Estimates, from a fitted model

# ML-estimated bulk modulus B [GPa]; ML-estimated Debye characteristic temperature [kelvin]
Cs6Co2O5: 28.9, 152
Im-3m Mo3Sb6.45S0.55: 117, 290
Bi2O8Si2Sr: 71, 369
CaPt3B (calcium platinum boride): 166, 262
Ag2Cr6Fe2O16Si3: 152, 516
CClLaO3: 82, 368
Ca0.96Sr0.04O: 112, 623
V-Al-Ni compound V3AlNi: 163, 455
P63/mmc CFe2Ge: 163, 430
Hf0.4Ti0.6C (hafnium titanium carbide): 238, 690
NO7Rb3Sb2: 42.1, 250
ZrF2 (zirconium fluoride) (Fm-3m): 90, 375
ZrSnS (zirconium tin sulfide): 110, 358
Li-Al-Zn compound LiAl0.79Zn0.21: 45.0, 474
Ima2 Zn2CoGaO5: 170, 462
SmZnO3 (samarium zinc oxide): 158, 421
KFe2P2: 48.8, 341
Zr-Ni compound Zr0.63Ni0.37: 114, 232
Gd1.9Yb0.1Ir2O7: 195, 379
Mn2.43Fe0.47Ca0.12Al1.98Si2.96Ti0.04O12: 175, 722
LiSc0.995TiMn0.005O4: 134, 638
Ag2CaO2 (silver calcium oxide): 90, 260
Ni0.0134Ir0.6566S2 (nickel iridium sulfide): 121, 372
La-Ir-Ga compound La2IrGa8: 84, 297